ML estimates for materials that may not exist

Ge6H6ClO in Pnma was studied in ML-r2SCAN+rVV10 shifted to the HSE06 gap, where its real part of the refractive index for E ∥ c at 589 nm equals 2.5.

Within ML-r2SCAN+SOC, Cd4Al6O12Se in I-43m is found to have a magnitude of the valence-band spin splitting of 0.0 meV.

BaMg2ZnSe4 in Pmmn was studied in ML-r2SCAN+rVV10, where its zero-point energy equals 28 meV atom⁻¹.

Within ML-DFT-r2SCAN, V2Zr2As3 in C2/m is found to have a bulk/shear modulus ratio of 1.7.